Estimates only: a machine-learned model predicted what each named method would give, and no value below is a calculation or measurement. Some random noise has been added.

Within the surrogate HSE06 approximation, the binding energy (positive if they attract) (between neutral defects) for the complex formed by molybdenum on a lattice site and arsenic on a lattice site in Ge takes the value about 0.97 eV.
Within the surrogate HSE06 approximation, the pairing energy (neutral defects, positive means attraction) for the complex formed by a substitutional Be dopant and a substitutional Sc dopant in Si takes the value about 2.0 eV.
With the surrogate HSE06 functional, the binding energy (positive if they attract) (between neutral defects) for a pair made of an Al interstitial defect and a Li interstitial defect in zinc-blende Si0.5Ge0.5 (an ordered alloy) works out to about 0.7 eV.
Method: surrogate HSE06; property: incremental interstitial binding energy; structure: a monovacancy with four As substituted in its first shell in α-Ge after capturing an interstitial Au atom (remark: all defects neutral); value: about 3.06 eV.
Based on surrogate HSE06, the incremental binding energy (separate cluster and interstitial minus the combined complex, all neutral) for C at an interstitial site bound to the Ge3V cluster in diamond cubic silicon (Fd3̄m) is estimated at 5.8 eV.
Method: surrogate HSE06; property: E_bind (neutral pair from neutral constituents, positive means attraction); structure: a substitutional Sc impurity at the Ge site next to a substitutional Cd impurity at the Si site in zincblende Si0.5Ge0.5 (an ordered alloy); value: 0.98 eV.
Note on S incorporated on the Ge sublattice neighboring interstitial Ni in zinc-blende SiGe (F-43m, chemically ordered alloy): binding energy of the complex (energy released on pairing) for neutral defects with surrogate HSE06 is 1.1 eV.
Result for Te on Ge's site next to Zn on Ge's site in diamond-cubic Ge (Fd-3m), surrogate HSE06 level, Eb (neutral pair from neutral constituents, positive = bound): about 2.1 eV.
